ML estimates for known or invented materials (not calculations)

Calculations on a-Al0.6Mg0.4O1.3/4H-SiC with ML-r2SCAN with hybrid band edges (remark: a learned potential made the glass; this method failed a lab check) yield an electron barrier of 0.7 eV.
Calculations on the point defect N_O in C2H5NaO6P2Zn in P21/c with ML-r2SCAN+rVV10 with HSE06 band edges (remark: further charges may be stable) yield a transition level above valence band (0/-1) of 3.3 eV.
With ML-r2SCAN+rVV10, we obtain for the O-terminated delafossite-type PdCoO2(0001)/Bi(0001) interface (remark: this method failed a lab check) a work of separation of 1.5 J/m².
With ML-r²SCAN, we obtain for BiTlLi4O6 in C2 (for T = 300 K) an isotopically pure lattice thermal conductivity of 1.7 W/(m K).